Crystal, Space group, System, Theory, Remark, Result
a-SiO2/a-HfO2 interface with Mo–Li oxide interlayer (cation ratio 50:50), -, -, ML-r2SCAN, a learned potential made the glass; this method failed a lab check; the HfO2 is largely crystalline, threshold shift -0.752 V
Al2AgPt3Au, P1, (001) surface, ML-r2SCAN, -, surface energy 1.12 J/m²
AsP8Si2YZn2, No. 225, -, "ML-r2SCAN, without spin-orbit coupling, over all directions", -, mean electron mass 0.33 electron masses
P63/mmc Tc(10-10) on Amm2 BaTiO3(100), -, -, ML-r2SCAN+rVV10 with HSE06 band edges, this method failed a lab check, electron barrier 0.41 eV
amorphous Fe73P11Co7Nb9, -, -, ML-r2SCAN, a learned potential made the glass, formation energy -0.03 eV/atom
BeGa4La6Mg2Se18, No. 173, -, ML-HSE06, -, estimated band gap 2.64 eV
CaSc2O4(100)/PbTe(100), -, -, ML-r2SCAN+rVV10, this method failed a lab check, work of separation 0.58 J/m²
AuS2O6F2, P-1, O vacancy, ML-r2SCAN+rVV10 with HSE06 band edges, further charges may be stable, transition level above valence band (0/-1) 2.63 eV
Ca7VMo8O32, P1, -, ML-r2SCAN, -, static permittivity 11.9
Mn7Zn2Fe7O24, P41, -, ML-r2SCAN, -, energy of formation -1.86 eV per atom
ordered CsRbZrTe1.5S1.5, No. 146, -, ML-HSE06, -, estimated band gap 1.93 eV
BiF16Fr4La2Sb, No. 1, -, ML-PBEsol, -, shear modulus 14.9 GPa
ordered Si0.6Ge0.4O2, No. 119, -, ML-r2SCAN, -, mean electron mass 0.49 electron masses
junction between BaZrxTi1−xO3 (x = 0.75) and KTaxNb1−xO3 (x = 0.25) grown on Ba0.5Pb0.5TiO3(001), -, -, an ML model of a dielectric-dependent hybrid + spin-orbit coupling, this method failed a lab check, hole barrier from the first layer into the second -0.18 eV
film of Nb3Cu on amorphous HfO2, -, -, ML-r2SCAN, a learned potential made the glass, unrelaxed work of separation 2.58 J/m²
ScW2Ga, Cmcm, (151) surface, ML-r2SCAN, -, work function 3.97 eV